Estimates from a network trained on simulations for real and hypothetical materials

- VMoSi<sub>3</sub> (vanadium molybdenum silicide) in Cmcm: ML-DFT-r2SCAN permittivity at 633 nm (ε1) 14.9
- NbMo2Si2N6 in P-3m1: ML-DFT-r2SCAN rms Fermi velocity 3.97 ×10⁵ m/s
- YPt11Si in C2/m: ML-DFT-r2SCAN colour CIELAB (L*) 82.9
- intermetallic SrCa<sub>2</sub>Sc<sub>4</sub> in Immm: ML-DFT-r2SCAN reflectance (633 nm) 60.3 %
- Rb<sub>3</sub>Fe<sub>2</sub>GaO<sub>6</sub> (rubidium iron gallium oxide) in P2<sub>1</sub>: ML-DFT-r2SCAN volume 17.1 Å³ per atom
- Ag<sub>2</sub>TiF<sub>6</sub> (silver titanium fluoride) in P2<sub>1</sub>/c: ML-DFT-r2SCAN strongest infrared line's intensity 804 km/mol
- MgSe in Cmmm: ML-r2SCAN+rVV10 zero point energy 32.2 meV/atom
- Fm-3m HfB12(110) on P63/mmc Co(0001): ML-r2SCAN+rVV10 contact potential -0.06 eV
- P4/nmm BiOI(001) on P3221 SiO2(10-10): ML-r2SCAN+rVV10 with HSE06 band edges conduction offset (film less substrate) -3.66 eV
- TiNb<sub>3</sub>Sb<sub>8</sub> (titanium niobium antimonide) in Immm: ML-r2SCAN+rVV10 resistivity times mean free path 41.0 ×10⁻¹⁶ Ω m²
- LiCuTa2S4 in P21/m, La on Cu's site, in the growth that favours it most: ML-r2SCAN with HSE06 band edges (remark: further charges may be stable) formation energy with Fermi level at valence band top (charge 0) 4.44 eV
- Mg<sub>3</sub>InSb<sub>3</sub> (magnesium indium antimonide) in R-3: ML-r2SCAN+rVV10 permittivity at 633 nm (ε1) 14.7
- Ba<sub>2</sub>TiO(PO<sub>4</sub>)<sub>2</sub> in Cc: ML-DFT-r2SCAN r2SCAN gap without the coupling 3.33 eV
- Ba<sub>2</sub>Ra<sub>2</sub>Sr<sub>3</sub>Ca<sub>3</sub>O<sub>10</sub> in P2<sub>1</sub>/c: ML-r2SCAN+rVV10 hydrostatic bulk modulus 81 GPa
- Ni(001)/rock salt-structured NbC(110) interface: ML-r2SCAN+rVV10 (remark: this method failed a lab check) contact angle 56 degrees
- Ag(111) (Fm-3m) on top of MoSi<sub>2</sub>(110) (I4/mmm), coincidence cell 4: ML-r2SCAN+rVV10 contact potential 0.38 eV